Estimates, from a fitted model

ML-estimated thermal conductivity κ [W/(m K)]:
PbF1.3Cl0.7: 0.75
Fe2NaS3: 3.58
K5GeSb3: 0.89
GdSe0.05S0.957O0.015: 13.8
Mg0.94Ba0.06O: 10.1
CsAlH4O2F4: 1.10
CuNa5P2: 1.75
Sc0.93Yb1.07Si2O7: 4.77
P2S3: 2.91
cubic ZrNiSe (P213, No. 198): 5.00
BiEu3P: 1.26
BaNi2Pb4: 8.7
InLi5Se4: 2.84
tetragonal RuRhBi (P4/nmm, No. 129): 8.7
KLiAl2Ge2: 4.22
ZrY2O5: 4.26